{"formula": "Ti8Sn2Te", "sg": "C2/m", "xc": "ML-DFT-LDA", "energy of formation [eV/atom]": -0.33}
{"formula": "Ti5HgPbB8", "sg": "P3m1", "xc": "ML-r2SCAN meta-GGA", "energy of formation [eV/atom]": -0.87}
{"formula": "Ca2Pd2Pt3SeO10", "sg": "Cmmm", "xc": "ML-r2SCAN meta-GGA", "energy of formation [eV/atom]": -1.23}
{"formula": "FeY2TaS6", "sg": "P-31m", "xc": "ML-r2SCAN+rVV10", "energy of formation [eV/atom]": -1.61}
{"formula": "Hg2C2O3I4", "sg": "P21/c", "xc": "ML-r2SCAN+rVV10", "energy of formation [eV/atom]": -0.57}
{"formula": "BaSrBP2Ru2", "sg": "P-6m2", "xc": "ML-r2SCAN meta-GGA", "energy of formation [eV/atom]": -0.83}
{"formula": "NbZnAg7B4As4S7", "sg": "R3m", "xc": "ML-r2SCANh", "energy of formation [eV/atom]": -0.29}
{"formula": "C4H10HgS2", "sg": "C2/c", "xc": "ML-r2SCAN+rVV10", "energy of formation [eV/atom]": -0.12}
{"formula": "Y5GeTe5", "sg": "C2/m", "xc": "ML-r2SCAN+rVV10", "energy of formation [eV/atom]": -1.61}
{"formula": "Sc2MoO5", "sg": "P42/m", "xc": "ML-HSE06 hybrid DFT", "energy of formation [eV/atom]": -2.98}
{"formula": "GeTa2Cr2S8", "sg": "Cmc21", "xc": "ML-r2SCAN meta-GGA", "energy of formation [eV/atom]": -0.96}
{"formula": "Ca2GaCu2", "sg": "C2/c", "xc": "ML-r2SCAN meta-GGA", "energy of formation [eV/atom]": -0.28}